Surrogate-model predictions

Q: What does ML-predicted r²SCAN+rVV10 give for I4/mcm CuAl2(101) on R-3m Bi2Te3(0001) (remark: this method failed a lab check: work of separation)?
A: The work of interfacial separation is 0.62 J/m².

Task: estimate the ML-predicted r²SCAN+rVV10 result for Fm-3m Cu(111) on P-3m1 SnSe2(0001) (remark: this method failed a lab check: work of separation).
Answer: work of interfacial separation 1.4 J/m²

Q: What does ML-predicted r²SCAN+rVV10 give for tetragonal TiAlN2 (001) [rock salt (100)] with a rhombohedral Pt3Te4 (0001) overlayer?
A: The work of interfacial separation is 1.33 J/m².

Q: What does ML-predicted r²SCAN+rVV10 give for orthorhombic germanium selenide (100) with a monoclinic niobium diarsenide (001) overlayer (remark: this method failed a lab check: work of separation)?
A: The work of interfacial separation is 1.72 J/m².